Surrogate-model predictions

cubic In2O3, S substituting for O and Al substituting for In side by side / ML-HSE06 / binding energy of the pair in charge state +2 0.76 eV
α-Al2O3, Li_Al-Y_Al pair / ML-estimated HSE06 / energy gain upon Li_Al(-2) + Y_Al(0) → Li_Al–Y_Al(-2) 0.24 eV